Q: What does ML-r2SCAN give for monoclinic LiY4Pd in C2/c?
A: The energy of formation is -0.25 eV/atom.

Q: What does ML-r2SCAN give for Zr12TlInC6Te4 in P-6?
A: The energy of formation is -0.93 eV/atom.